Within ML-r²SCAN, PRh₂ (#62) is found to have an imaginary part of the interband dielectric function at 2 eV of 20.5.

Within ML-r2SCAN+U, Ca₂CrO₃ (#2) is found to have a bandgap pressure coefficient αP of -14 meV/GPa.

Ta6CoAl (Pm-3) was studied in ML-r²SCAN, where its −Re(ε)/Im(ε) at a wavelength of 633 nm equals 0.19.

Within ML-r²SCAN, Y2Ni2Zn3 (C2/m) is found to have an imaginary part of the interband dielectric function at 1.25 eV of 26.9.

Within ML-r²SCAN, As₃NbO₁₂Zr (#161) is found to have an n-type DOS effective mass of 5.3 m0.

Within ML-r2SCAN+rVV10, Al₀.₆₇Nb₀.₁₇Hf₀.₁₆O₁.₇₅ glass (remark: a learned potential made the glass) is found to have a mean bond length of 1.906 angstrom.

Within ML-r2SCAN with HSE06 band edges, Nb3Ge on GaAs(110) (remark: this method failed a lab check) is found to have a Schottky barrier height for holes of 0.69 eV.

Within ML-r²SCAN, CuMn2Pt3 (Cmmm) is found to have a ρλ figure of merit along the worst transport axis of 21.0 ×10⁻¹⁶ Ω m².